Q: What does ML-r²SCAN+rVV10 give for the disilicon dinitride oxide (110)/cobalt (0001) interface?
A: The interface distance d_int is 1.84 Å.

Task: estimate the ML-r²SCAN+rVV10 result for the niobium pentoxide (111)/sodium (110) interface.
Answer: interface distance d_int 1.04 Å

Q: What does ML-r²SCAN+rVV10 give for the ε-TaN-structured tantalum nitride (10−11)/yttrium (0001) interface?
A: The interface distance d_int is 1.44 Å.

Q: What does ML-r²SCAN+rVV10 give for the α-cristobalite-structured silica (101)/copper (111) interface?
A: The interface distance d_int is 2.48 Å.

Task: estimate the ML-r²SCAN+rVV10 result for the zirconium monosilicide (210)/silver (001) interface.
Answer: interface distance d_int 1.93 Å

Q: What does ML-r²SCAN+rVV10 give for the SrVO3 (110)/niobium (110) interface?
A: The interface distance d_int is 1.19 Å.

Task: estimate the ML-r²SCAN+rVV10 result for Ta(110) on LaGaO3(120) (orthorhombic perovskite structure).
Answer: interface distance d_int 1.26 Å

Q: What does ML-r²SCAN+rVV10 give for the lithium aluminate (100)/titanium (0001) interface?
A: The interface distance d_int is 1.78 Å.